# A fitted model's guesses for real and hypothetical materials

Task: estimate the ML-r²SCAN+D4 result for orthorhombic ZrO(SeO<sub>3</sub>) (space group P2<sub>1</sub>2<sub>1</sub>2<sub>1</sub>, #19).
Answer: modulus of elasticity in shear 29.6 GPa

Task: estimate the ML-DFT (r2SCAN) result for glassy SiSrTaO<sub>x</sub>N<sub>y</sub> (Si:Sr:Ta = 47:41:12, O:N = 94:6) (remark: a learned potential made the glass).
Answer: predicted band gap E<sub>g</sub> including band-tail states 3.77 eV